{"formula": "In0.25Ga0.75N–Mg0.375Zn0.625O heterointerface, pseudomorphic on GaN(10−10)", "xc": "ML-HSE06 + spin-orbit coupling", "remark": "this method failed a lab check", "electron barrier from the first layer into the second layer [eV]": 0.73}
{"formula": "In0.5625Al0.3125Ga0.125As/In0.0625Al0.9375As0.5Sb0.5 on InAs(110)", "xc": "ML-HSE06 + spin-orbit coupling", "remark": "this method failed a lab check", "electron barrier from the first layer into the second layer [eV]": 0.96}
{"formula": "GaAs0.9375P0.0625–In0.125Al0.875As0.9375Sb0.0625 heterointerface, pseudomorphic on InP(001)", "xc": "ML-HSE06 + spin-orbit coupling", "remark": "this method failed a lab check", "electron barrier from the first layer into the second layer [eV]": 0.48}
{"formula": "In0.5625Al0.4375P–In0.3125Al0.1875Ga0.5As heterointerface, pseudomorphic on GaAs0.1875P0.8125(110)", "xc": "ML-HSE06 + spin-orbit coupling", "remark": "this method failed a lab check", "electron barrier from the first layer into the second layer [eV]": 0.07}